Learned estimates of DFT results for real and hypothetical materials:

monoclinic GeMnSe (P2_1, #4), germanium-site vacancy, at the allowed chemical potentials that minimize its formation energy by ML-r2SCAN with HSE06 band edges (remark: further charges may be stable) => ΔHf (EF = E_VBM + Eg/2) 0.89 eV
rhombohedral Gd6WO12 (R-3, #148), zirconium dopant on a gadolinium site, at the allowed chemical potentials that minimize its formation energy by ML-r2SCAN with HSE06 band edges (remark: further charges may be stable) => ΔHf (EF = E_VBM + Eg/2) -0.69 eV
orthorhombic BiB3O6 (Ibam, #72), hafnium dopant on a bismuth site, at the allowed chemical potentials that minimize its formation energy by ML-r2SCAN with HSE06 band edges (remark: further charges may be stable) => ΔHf (EF = E_VBM + Eg/2) 1.08 eV
MgGeAs2 (I-42d), Li on Mg's site by an ML model of the study of a defect (r2SCAN, against HSE06's band edges) (remark: further charges may be stable) => E_form (mid-gap Fermi level, growth conditions favoring the defect) 0.43 eV
monoclinic CoIO3 (C2/m, #12), fluorine dopant on an oxygen site, at the allowed chemical potentials that minimize its formation energy by ML-r2SCAN with HSE06 band edges (remark: further charges may be stable) => ΔHf (EF = E_VBM + Eg/2) 1.03 eV
orthorhombic ZnBe2SeS2 (Cmc2_1, #36), silicon dopant on a sulfur site by an ML model of the study of a defect (r2SCAN+rVV10, against HSE06's band edges, with one trapped carrier's self-interaction removed) (remark: further charges may be stable) => E_form (mid-gap Fermi level, growth conditions favoring the defect) 3.16 eV
Cu3TaTe4 (P-43m), Dy on Te's site, in the growth that favours it most by ML-r2SCAN+rVV10 with HSE06 band edges (remark: further charges may be stable) => ΔHf (EF = E_VBM + Eg/2) 3.67 eV
Zn2SiO4-I, phosphorus dopant on a silicon site by an ML model of the study of a defect (r2SCAN, against HSE06's band edges, with one trapped carrier's self-interaction removed) (remark: further charges may be stable) => E_form (mid-gap Fermi level, growth conditions favoring the defect) -0.92 eV
tetragonal AgIn2AsS2 (I-4m2, #119), gadolinium dopant on a silver site, at the allowed chemical potentials that minimize its formation energy by ML-r2SCAN+rVV10 with HSE06 band edges (remark: further charges may be stable) => ΔHf (EF = E_VBM + Eg/2) 0.70 eV
tetragonal HfPbO4 (I4_1/a, #88), lead-site vacancy, at the allowed chemical potentials that minimize its formation energy by ML-r2SCAN with HSE06 band edges (remark: further charges may be stable) => ΔHf (EF = E_VBM + Eg/2) 4.05 eV
orthorhombic CuNbS3 (Pnma, #62), nickel dopant on a copper site, at the allowed chemical potentials that minimize its formation energy by ML-r2SCAN with HSE06 band edges (remark: further charges may be stable) => ΔHf (EF = E_VBM + Eg/2) 0.41 eV
monoclinic CaAlCl5 (C2/c, #15), interstitial hydrogen, at the allowed chemical potentials that minimize its formation energy by ML-r2SCAN with HSE06 band edges (remark: further charges may be stable) => ΔHf (EF = E_VBM + Eg/2) 2.04 eV
orthorhombic PdS2 (Fdd2, #43), chromium dopant on a palladium site, at the allowed chemical potentials that minimize its formation energy by ML-r2SCAN+rVV10 with HSE06 band edges (remark: further charges may be stable) => ΔHf (EF = E_VBM + Eg/2) 0.94 eV
rhombohedral LiTaO3 (R3c, #161), germanium dopant on a tantalum site by an ML model of the study of a defect (r2SCAN, against HSE06's band edges) (remark: further charges may be stable) => E_form (mid-gap Fermi level, growth conditions favoring the defect) 0.63 eV
triclinic KLi4NbO5 (P-1, #2), strontium dopant on a potassium site, at the allowed chemical potentials that minimize its formation energy by ML-r2SCAN with HSE06 band edges (remark: further charges may be stable) => ΔHf (EF = E_VBM + Eg/2) -0.49 eV
monoclinic CoInTiSe3 (P2_1/m, #11), cobalt antisite on the indium site by an ML model of the study of a defect (r2SCAN, against HSE06's band edges) (remark: further charges may be stable) => E_form (mid-gap Fermi level, growth conditions favoring the defect) 1.02 eV
monoclinic K2Ga2Se3 (C2/m, #12), gallium-site vacancy, at the allowed chemical potentials that minimize its formation energy by ML-r2SCAN with HSE06 band edges (remark: further charges may be stable) => ΔHf (EF = E_VBM + Eg/2) 1.28 eV
monoclinic SrNiUSe3 (P2_1, #4), uranium antisite on the selenium site, at the allowed chemical potentials that minimize its formation energy by ML-r2SCAN with HSE06 band edges (remark: further charges may be stable) => ΔHf (EF = E_VBM + Eg/2) 3.97 eV
triclinic Li8Ta2O9 (P-1, #2), nitrogen dopant on an oxygen site, at the allowed chemical potentials that minimize its formation energy by ML-r2SCAN with HSE06 band edges (remark: further charges may be stable) => ΔHf (EF = E_VBM + Eg/2) 1.24 eV
monoclinic BiSb7Se12 (C2/m, #12), bismuth antisite on the antimony site, at the allowed chemical potentials that minimize its formation energy by ML-r2SCAN+rVV10 with HSE06 band edges (remark: further charges may be stable) => ΔHf (EF = E_VBM + Eg/2) -0.06 eV
baryte (BaSO4), fluorine dopant on an oxygen site, at the allowed chemical potentials that minimize its formation energy by ML-r2SCAN with HSE06 band edges (remark: further charges may be stable) => ΔHf (EF = E_VBM + Eg/2) 0.82 eV
In3GaAs4 (P-43m), interstitial C by an ML model of the study of a defect (r2SCAN+rVV10, against HSE06's band edges, with one trapped carrier's self-interaction removed) (remark: further charges may be stable) => E_form (mid-gap Fermi level, growth conditions favoring the defect) 4.38 eV
orthorhombic SrMg2O3 (Immm, #71), interstitial hydrogen by an ML model of the study of a defect (r2SCAN, against HSE06's band edges) (remark: further charges may be stable) => E_form (mid-gap Fermi level, growth conditions favoring the defect) 1.30 eV
orthorhombic AgIn3As2Te2 (Fmm2, #42), arsenic-site vacancy, at the allowed chemical potentials that minimize its formation energy by ML-r2SCAN with HSE06 band edges (remark: further charges may be stable) => ΔHf (EF = E_VBM + Eg/2) 2.15 eV